Surrogate-model predictions

surrogate r2SCAN predicts that platinum diffusing interstitially in In2O3 in Ia-3 (bixbyite, q=0) has a migration barrier of 1.47 eV.